Machine-learning estimates, not calculations

[ML-estimated r²SCAN+rVV10] film of monoclinic Pt3Si(11-1) on cubic ScPt3(110): work of interfacial separation = 3.8 J m⁻²
[ML-estimated r²SCAN+rVV10] film of trigonal SrMg2Bi2(10-11) on trirutile MgSb2O6(100): work of interfacial separation = 1.13 J m⁻²
[ML-estimated r²SCAN+rVV10] Pm-3m Pd3Sn(110) on Pm-3m Ca3SnO(110) (remark: this method failed a lab check: work of separation): work of interfacial separation = 2.2 J m⁻²
[ML-estimated r²SCAN+rVV10] film of cubic Ge(111) on tetragonal SrO2(001): work of interfacial separation = 1.47 J m⁻²
[ML-estimated r²SCAN+rVV10] film of hexagonal Nb2GaC(0001) on rhombohedral KErS2(0001) (remark: this method failed a lab check: work of separation): work of interfacial separation = 0.49 J m⁻²
[ML-estimated r²SCAN+rVV10] film of B2 VTc(111) on rhombohedral TlBiS2(0001) (remark: this method failed a lab check: work of separation): work of interfacial separation = 1.65 J m⁻²
[ML-estimated r²SCAN+rVV10] film of hexagonal Ta2GaC(0001) on orthorhombic Sr2Ge(100) (remark: this method failed a lab check: work of separation): work of interfacial separation = 1.42 J m⁻²
[ML-estimated r²SCAN+rVV10] film of cubic LaRh2(100) on cubic Si(100) (remark: this method failed a lab check: work of separation): work of interfacial separation = 3.91 J m⁻²
[ML-estimated r²SCAN+rVV10] film of rock-salt HgPo(110) on cubic InAs(110) (remark: this method failed a lab check: work of separation): work of interfacial separation = 0.97 J m⁻²
[ML-estimated r²SCAN+rVV10] film of WC-type MoP(0001) on α-B6O(0001) (remark: this method failed a lab check: work of separation): work of interfacial separation = 4.28 J m⁻²
[ML-estimated r²SCAN+rVV10] P63/mmc Ta2GaC(0001) on R-3m RbDyO2(0001) (remark: this method failed a lab check: work of separation): work of interfacial separation = 0.46 J m⁻²
[ML-estimated r²SCAN+rVV10] PbO(001)/Bi(0001) interface (remark: this method failed a lab check: a work of adhesion's change between two substrates): work of separation (WoS) = 0.31 J m⁻²